Neural-network predictions (not simulated directly).

With ML-r2SCAN+rVV10 with HSE06 band edges, we obtain for a film of P2/c ZnWO₄(110) on P2₁/m ZrSe₃(001) a VBO (ZnWO₄ relative to ZrSe₃) of -2.8 eV.